crystal; symmetry; system; theory; remark; result
cubic MgCl2; Fm-3m; interstitial Na atom (Na_i); an ML model of the study of a defect (r2SCAN, against HSE06's band edges, with one trapped carrier's self-interaction removed); further charges may be stable; defect's formation energy in mid-gap, under the growth that favours it -0.12 eV
Ge–Te–Se glass (21 at.% Ge, 26 at.% Te and 53 at.% Se); -; -; ML-r2SCAN+D3; a learned potential made the glass; formation energy -0.07 eV/atom
ZnSe/GaP interface grown on GaAs(110); -; -; ML-HSE06 + SOC; this method failed a lab check; hole barrier from the first layer into the second -0.59 eV
GaAs (100)/Ta3B4 interface; -; -; ML-DFT-r2SCAN; -; interface energy 1.78 J/m²
tetragonal Cu4TlTe3; P4/mmm; (102) face; ML-DFT-PBEsol; -; work function 4.63 eV
C6H11NF; C2/c; -; ML-r2SCAN+rVV10; -; hole mass 8.0 m_e
orthorhombic Ag2MgS4; Imm2; -; ML-DFT-r2SCAN; -; static dielectric constant 10.4
Ge–As–Se–S glass (9 at.% Ge, 29 at.% As, 29 at.% Se and 33 at.% S); -; -; ML-DFT-r2SCAN; a learned potential made the glass; static dielectric constant 8.5